Task: estimate the ML-GGA-PBEsol result for the (100) surface plane of La₅HN₄ (No. 87).
Answer: work function 2.09 eV

Q: What does ML-r²SCAN give for MnTc₂P (No. 63)?
A: The estimated band gap is 0.00 eV.

Task: estimate the ML-r2SCAN with hybrid band edges result for a film of Hf₂Nb₂O₉ on InP (remark: a learned potential made the glass; this method failed a lab check).
Answer: electron barrier 1.66 eV

Q: What does ML-r²SCAN give for the (100) surface plane of SiTeI₂ (No. 33)?
A: The surface energy is 0.05 J/m2.

Task: estimate the ML-HSE06 with spin–orbit coupling result for an In₀.₅Ga₀.₅P/Al₀.₆₈₇₅Ga₀.₃₁₂₅As₀.₆₈₇₅P₀.₃₁₂₅ heterostructure, strained to GaP (110) (remark: this method failed a lab check).
Answer: hole barrier from the first layer into the second 0.11 eV

Task: estimate the ML-r2SCAN with HSE06 band edges result for P at the As position (P_As) in CaAsSe₃ (No. 1) (in the growth that favours it most) (remark: further charges may be stable).
Answer: formation energy with Fermi level in mid gap 0.15 eV

Q: What does ML-r²SCAN give for ZnS(110) covered by Hf₂Ni?
A: The interface energy is -0.28 J/m².

Task: estimate the ML-r2SCAN+rVV10 with HSE06 band edges result for Ir(001)/Ti-terminated CaTiO₃(010) (orthorhombic perovskite type).
Answer: electron barrier 0.92 eV

Task: estimate the ML-r2SCAN+rVV10 result for paired Cu-on-S and S-on-Cu antisites in KCuGeS₃ (No. 15) (charge: 0).
Answer: energy to exchange two nearby atoms 2.59 eV

Q: What does ML-r²SCAN give for a dilute Ge solute in V (Im-3m)?
A: The heat of solution from its element is -1.35 eV.

Task: estimate the ML-r²SCAN result for a neutral Sr monovacancy (V_Sr) in SrMo₂Si₂ (No. 139) (Sr-rich).
Answer: defect formation energy 3.47 eV

Task: estimate the ML-r²SCAN result for Zr₃Bi₄C₆ (No. 166).
Answer: mean linear thermal expansion at 300 K 9.2 ppm/K